Surrogate-model predictions

formula; method; remark; ideal work of separation [J m⁻²]
cubic barium telluride (100) on a tetragonal potassium tetrachloropalladate(II) (201) substrate; ML-predicted r²SCAN+rVV10; -; 0.24
Pm-3m SrMg(110) on Cmcm Ca3VN3(100); ML-predicted r²SCAN+rVV10; this method failed a lab check: work of separation; 0.78
CsCl-type PrCd (100) on a cubic germanium (100) substrate; ML-predicted r²SCAN+rVV10; this method failed a lab check: work of separation; 2.92
tetragonal VNi₃ (112) on a L10 NbIr (101) substrate; ML-predicted r²SCAN+rVV10; -; 4.95
P-421c Pd4Se(110) on R-3c Zr3O(10-11); ML-predicted r²SCAN+rVV10; -; 4.66
hexagonal zirconium (101̄0) on a tetragonal NbPd₃ (112) substrate; ML-predicted r²SCAN+rVV10; -; 3.95
cubic lanthanum aluminate (110) on an orthorhombic yttrium orthoaluminate (100) substrate; ML-predicted r²SCAN+rVV10; -; 3.75
orthorhombic platinum silicide (101) on a rhombohedral indium monoselenide (0001) substrate; ML-predicted r²SCAN+rVV10; this method failed a lab check: work of separation; 0.49
B20 PdGa (111) on a cubic nickel monoaluminide (111) substrate; ML-predicted r²SCAN+rVV10; -; 4.04
F-43m NiMnSb(110) on I-42d AgGaSe2(101); ML-predicted r²SCAN+rVV10; this method failed a lab check: work of separation; 1.15
TiSi-terminated pentatitanium trisilicide (0001) covered by strontium (001); ML-predicted r²SCAN+rVV10; this method has passed no lab check, and failed one on pairs that react; 1.74
P-62m CaP(10-10) on F-43m AgI(110); ML-predicted r²SCAN+rVV10; -; 1.08